Output of a DFT surrogate for materials that may not exist.

rhombohedral RbTbS2(10-14) with a hexagonal BN(0001) overlayer; ML-r2SCAN+rVV10 (remark: this method failed a lab check); work of separation 0.32 J m⁻²
amorphous Zr20.1P11.3O68.6; ML-r2SCAN with HSE06's shift (remark: a learned potential made the glass; this method failed a lab check); estimated Tauc-plot optical bandgap 5.42 eV
Ag32Zr7HfSe32 (I-42m); ML-HSEsol; estimated VBM–CBM gap 1.77 eV
Fe2O(AsO4) (P2_1/c); ML-r2SCAN+U (remark: without LO-TO splitting); maximum zone-center phonon frequency (no LO-TO splitting) 860 1/cm
MoO2(100) (tugarinovite type)–Sc(0001) interface; ML-r2SCAN+rVV10 (remark: this method failed a lab check); work of separation 3.97 J m⁻²
CuMg(OH)4 (P2_1/c); ML-r2SCAN+U; shear elastic modulus 35.9 GPa
amorphous Sc76B18Ni6; ML-r2SCAN (remark: a learned potential made the glass; the modulus is about 15% above a fully relaxed glass's); modulus of elasticity in tension 62 GPa
NiSbO(PO4) (P-1); ML-r2SCAN+U; ΔE_f -1.90 eV/atom
amorphous Ge86Ti8Te5Al1 oxide; ML-r2SCAN with HSE06's shift (remark: a learned potential made the glass; this method failed a lab check); estimated Tauc-plot optical bandgap 4.86 eV
TiIr4Al3 (I4/mmm); ML-r2SCAN; estimated VBM–CBM gap 0.00 eV
a-Ti0.9Mg0.1N1.45/1L-MoTe2 heterojunction; ML-r2SCAN with hybrid band edges (remark: a learned potential made the glass; this method failed a lab check); E_c(Ti0.9Mg0.1N1.45) - E_c(MoTe2) 0.14 eV
Y4MnSe7 (Cm); ML-r2SCAN; estimated VBM–CBM gap 0.92 eV
Be7HgPo8 (C2), polonium vacancy (V_Po); ML-DD-RSH-CAM (remark: further charges may be stable); (0/−) defect level above the top of the valence band 1.27 eV
P63/mmc Lu(10-10) on Fdd2 Sr3P4(010); ML-r2SCAN+rVV10 with HSE06 band edges (remark: this method failed a lab check); n-type barrier height 0.29 eV
monoclinic HfS3(001) with a cubic InAs(110) overlayer; ML-r2SCAN+rVV10 (remark: this method failed a lab check); work of separation 0.21 J m⁻²
Cs3K2AuBi2 (R-3m); ML-r2SCAN+rVV10; ΔE_f -0.55 eV/atom